pretty sure the ML-estimated static dielectric constant of Sr9YbTi7NbO27 is 125